{"formula": "IrTe2–monolayer ZrS3 interface", "xc": "ML-r2SCAN+rVV10", "Wad (unrelaxed) [J/m^2]": 0.28}
{"formula": "AgBiRuO4", "sg": "No. 129", "xc": "ML-r2SCAN+rVV10", "predicted bandgap energy [eV]": 0.00}
{"formula": "Al6Si3TeS2", "sg": "No. 126", "case": "interstitial S (S_{i}) diffusion, path: the easiest", "xc": "ML-r2SCAN+rVV10 on a learned potential's paths", "Em [eV]": 0.97}
{"formula": "ZnGa4As4S", "sg": "No. 160", "case": "point defect Ge_{Zn}", "xc": "ML-r2SCAN with HSE06 band edges", "remark": "further charges may be stable", "(+/0) level relative to the valence band maximum [eV]": 0.79}
{"formula": "KPrS2(0001) covered by MgO(100)", "xc": "ML-r2SCAN+rVV10 with HSE06 band edges", "remark": "4f levels left out", "barrier height for holes going from MgO to KPrS2 [eV]": -3.24}
{"formula": "Ta3N5(110)/Sc2S3(001) junction", "xc": "ML-r2SCAN+rVV10", "remark": "this method failed a lab check", "work of separation (WoS) [J/m^2]": 1.19}
{"formula": "amorphous Bi0.42Si0.4P0.18O1.88", "xc": "ML-r2SCAN+rVV10", "remark": "a learned potential made the glass", "formation energy E_f [eV atom⁻¹]": -2.22}
{"formula": "In0.9375Ga0.0625As/In0.75Ga0.25As heterojunction, strained to In0.875Al0.125As (001)", "xc": "ML-HSE06 with spin–orbit coupling", "remark": "this method failed a lab check", "barrier height for holes going from In0.9375Ga0.0625As to In0.75Ga0.25As [eV]": -0.01}